Neural-network predictions for possibly hypothetical materials (not calculations)

When CsBaAl3O6 in P321 is calculated with ML-HSE, the bandgap calculated with spin–orbit coupling (SOC) is 5.58 eV.

When Sr5Re3O18N in No. 185 is calculated with ML-HSE, the bandgap calculated with spin–orbit coupling (SOC) is 4.05 eV.